To the reader: each result here is what a machine-learned model estimates the named functional would give, not a calculation or measurement. Some random noise has been added.

The ML-predicted DFT-HSE06 value of the overall cluster binding energy (all species neutral, positive when more stable than the fully separated parts) for a cluster of three Sb and one Al substituted next to a vacancy in diamond cubic silicon (Fd-3m) is 5.95 eV.
The ML-predicted DFT-HSE06 number for the total binding energy (energy released on assembling the neutral cluster from isolated neutral defects) of the vacancy-centred In2SnV cluster in diamond-cubic Ge (Fd-3m) is 2.68 eV.
Modelling a vacancy decorated with one In and one P on adjacent substitutional sites in diamond cubic silicon (Fd-3m, No. 227) with ML-predicted DFT-HSE06, one finds that the full dissociation energy (cost of separating the cluster into a vacancy and individual dopants, all neutral) is about 4.0 eV.
At the ML-predicted DFT-r2SCAN level, the dopant segregation energy for Al occupying one Ge site in the interfacial region of Li (bcc)/Ge(001) (remark: an idealized interface) is -0.65 eV.
The ML-predicted DFT-HSE06 functional places the pair binding energy for neutral pair from neutral constituents (positive means attraction) for Ni on Ge's site next to interstitial Ta in diamond-cubic Ge (Fd-3m) at 2.1 eV.
Method: ML-predicted DFT-r2SCAN; property: solute segregation energy (energy with the dopant at its preferred interface site less that with it in the semiconductor); structure: a single Pd interstitial at the boundary between Ge(001) and a film of LaSi2 (ThSi2 type) (remark: an idealized interface); value: -2.9 eV.
The ML-predicted DFT-HSE06 functional places the pairing energy (neutral defects, energy cost of separating the pair) for selenium at the arsenic position paired with chromium at the gallium position in CuAu-I ordered InGaAs2 (P-4m2, tetragonal, alloy in an ordered configuration) at 0.5 eV.
For Al3Sc(111) on AlF3(01-12) (rhombohedral trifluoride structure) with an amount of N equivalent to 0.85 ML where the two meet (remark: not checked against measurements), we find the ML-predicted DFT-r2SCAN impurity-modified work of separation to be about 0.81 J/m2.
The ML-predicted DFT-r2SCAN bulk-to-interface segregation energy for an extra Cu atom between lattice sites where V3Pd meets Si(110) (remark: an idealized interface) is -1.8 eV.
